Rough figures, taken from calculations and perturbed at random.

When B_Al or B_In at the In0.5Al0.5As/InP(001) interface (1.43×10¹⁴/cm²) is treated with approximate r2SCAN, the change in the band offsets of In0.5Al0.5As relative to InP is about 0.04 eV.
The table lists the approximate r2SCAN change in the band offsets of AlAs relative to GaAs for O_As at the AlAs/GaAs(001) interface (1.56×10¹⁴/cm²) (remark: a nearly equal site gives another shift) as about 0.0 eV.
Result for Sc in place of Al or In at the interface of In0.5Al0.5As on InP(001) (1.43×10¹⁴ per cm²), approximate HSE06 level, change in the band offsets of In0.5Al0.5As relative to InP: about 0.01 eV.
For GaAs on Ge(110) with C incorporated on Ge sites at the interface (1.46×10¹⁴/cm²), the shift in band alignment of GaAs with respect to germanium expected from approximate HSE06 is about 0.0 eV.
